Estimates from a network trained on simulations for possibly hypothetical materials:

We ran ML-r²SCAN+D4 on Nb2VBr3O15 (F-43m) and found that its E_f is -1.24 eV atom⁻¹.